ML-r2SCAN+rVV10 with HSE06 band edges gives Fm-3m LaH2(110) on P-1 In4Sn3O12(100) (remark: this method failed a lab check) an n-SBH of -0.8 eV.
ML-r2SCAN+rVV10 with HSE06 band edges gives the ZrW2 (100) [Fd-3m]/NaCl (110) [Fm-3m] interface (remark: this method failed a lab check) an n-SBH of 1.5 eV.
ML-r2SCAN+rVV10 with HSE06 band edges gives Fm-3m Pt(111) on Pnma YScO3(110) (remark: this method failed a lab check) an n-SBH of 3.8 eV.
ML-r2SCAN+rVV10 with HSE06 band edges predicts that Pm-3m Sr3SnO(110) on R-3 ZnGeO3(0001) (remark: this method failed a lab check) has an n-SBH of 0.1 eV.
ML-r2SCAN+rVV10 with HSE06 band edges predicts that Pm-3m SrMg(100) on P-3m1 La2O3(0001) (remark: this method failed a lab check) has an n-SBH of 1.1 eV.
ML-r2SCAN+rVV10 with HSE06 band edges gives the LuIr2 (100) [Fd-3m]/PbClF (001) [P4/nmm] interface, coincidence cell 2 (remark: this method failed a lab check) an n-SBH of 1.0 eV.
ML-r2SCAN+rVV10 with HSE06 band edges gives the YZn (110) [Pm-3m]/LaAlO3 (10-14) [R-3c] interface, coincidence cell 2 (remark: this method failed a lab check) an n-SBH of 0.8 eV.
ML-r2SCAN+rVV10 with HSE06 band edges predicts that the LaGa2 (10-11) [P6/mmm]/Ag2SiS3 (10-1) [P21/c] interface (remark: this method failed a lab check) has an n-SBH of 0.7 eV.
ML-r2SCAN+rVV10 with HSE06 band edges gives Pm-3m YB6(111) on F-43m BAs(111)B (remark: this method failed a lab check) an n-SBH of 1.4 eV.
ML-r2SCAN+rVV10 with HSE06 band edges predicts that I4/mcm Zr2Ni(110) on Pmc21 AlGaN2(110) [wurtzite (10-10)], fit 2 (remark: this method failed a lab check) has an n-SBH of 1.6 eV.
ML-r2SCAN+rVV10 with HSE06 band edges predicts that Fm-3m Rh2P(100) on Pnma YF3(010) (remark: this method failed a lab check) has an n-SBH of 3.6 eV.
ML-r2SCAN+rVV10 with HSE06 band edges predicts that the TmMg (110) [Pm-3m]/Cu3VSe4 (100) [P-43m] interface (remark: this method failed a lab check; 4f levels left out) has an n-SBH of 0.6 eV.
ML-r2SCAN+rVV10 with HSE06 band edges predicts that the Ru (0001) [P63/mmc]/YSF (0001) [P63/mmc] interface (remark: this method failed a lab check) has an n-SBH of 1.2 eV.
ML-r2SCAN+rVV10 with HSE06 band edges gives Pnma Ni2Si(001) on P-6m2 GaSe(0001) (remark: this method failed a lab check) an n-SBH of 0.5 eV.
ML-r2SCAN+rVV10 with HSE06 band edges gives the LaSn3 (111) [Pm-3m]/CaCd2Sb2 (01-11) [P-3m1] interface, coincidence cell 4 (remark: this method failed a lab check) an n-SBH of 0.5 eV.
ML-r2SCAN+rVV10 with HSE06 band edges gives the TaN (100) [Fm-3m]/TmCuSeN (102) [P4/nmm] interface (remark: this method failed a lab check; 4f levels left out) an n-SBH of 0.4 eV.